README: all listed values are machine-learned estimates of what the stated method would give and should not be cited as calculations or measurements. Some random noise has been added.

For the Sn(100)/lithiophosphate-type Li3PO4(110) boundary decorated with 1.3e15 atoms/cm² of Mn (remark: this method failed a lab check: a work of adhesion's change between two substrates), ML-predicted r2SCAN+rVV10 gives the interfacial work of separation (both surfaces relaxed, impurity retained by the one that binds it more strongly) as 0.27 J/m².
For Ta(110) on Al-ended 211 MAX-type Ti2AlN(0001) with B at an areal density of 2.6 nm^-2 trapped beneath the film (remark: this method has passed no lab check, and failed one on pairs that react), the relaxed work of separation expected from ML-predicted r2SCAN+rVV10 is 4.45 J/m².
Property: interfacial work of separation (both surfaces relaxed, impurity retained by the one that binds it more strongly); system: CuZn(110) on ZrN(001) (rock salt structure) with Cr at 0.12 monolayer coverage where the two meet (remark: this method has passed no lab check, and failed one on pairs that react); ML-predicted r2SCAN+rVV10 value: 2.7 J/m².
The ML-predicted r2SCAN work of separation (relaxed separated slabs minus the joined interface, per unit area, with the impurity on its preferred side) for the In(101)/Mo-ended Mo2B(001) (CuAl2 structure) interface after the addition of 1/2 ML of Cl (remark: not checked against measurements) is 0.5 J/m2.
